Estimates, from a fitted model

For each compound: ML-estimated photoelectric work function [eV]; ML-estimated thermal conductivity [W/m·K]
NaBi$_{0.5}$Sb$_{0.5}$Se$_{2}$: 4.78 0.61
RhSi$_{2}$: 4.83 42.1
Al$_{2}$HgRu$_{3}$Se$_{4}$S$_{6}$: 5.35 1.95
Na3PdBr5: 4.93 0.95
Sc$_{1.5}$Ti$_{3.5}$Cl$_{8}$: 4.07 1.55
AlS: 5.64 11.6
Fe$_{0.97}$Ni$_{0.03}$Te$_{0.92}$: 4.76 2.85
NaC$_{10}$ (Im-3): 4.42 85
Sm3TeH11: 4.27 2.70
Rb$_{2}$SI$_{6}$: 4.93 0.57
LiTa$_{9}$Ge$_{7}$: 4.43 10.1
Ba$_{0.71}$Sr$_{0.29}$TiO$_{3}$: 4.37 3.36
Ba$_{0.04}$Y$_{0.96}$: 3.00 8.8
La$_{0.64}$Ca$_{0.36}$B$_{6}$ (Pm-3m): 2.68 53
BiFe0.8Sc0.2O3: 5.05 2.13
CuBSN (R3m): 5.16 7.8